Machine-learning estimates, not calculations

Crystal & Functional & Remark & W$_{sep}$ [J/m²] \\
\hline
P-31m CaSb2O6(10-11) on Immm CsO(011) & estimated r2SCAN+rVV10 & - & 0.51 \\
C2/m TaSb2(20-1) on F-43m BN(100) & estimated r2SCAN+rVV10 & this method failed a lab check: work of separation & 0.92 \\
P-3m1 BaMg2P2(10-11) on F-43m SiC(100) & estimated r2SCAN+rVV10 & - & 2.34 \\
Sb(0001) on Cu(110) & estimated r2SCAN+rVV10 & - & 1.36 \\